Machine-learning estimates, not calculations

We ran surrogate r2SCAN on vacancy-mediated silicon diffusion on the oxygen sublattice in θ-Al2O3 (q = -2) and found that its migration barrier is 4.24 eV. We ran ML-estimated r2SCAN on N(i) migration in bixbyite Y2O3 (q = +3) and found that its migration barrier is 0.99 eV.